# Estimates from a network trained on simulations

## Rb<sub>2</sub>BeGeBr<sub>6</sub> [R3m]
ML-r2SCAN+rVV10 shifted to the HSE06 gap results
long-wavelength birefringence: 0.033

## Sr<sub>3</sub>Np<sub>2</sub>Se<sub>6</sub> [R-3c]
ML-r2SCAN+U shifted to the HSE06 gap results
long-wavelength birefringence: 0.178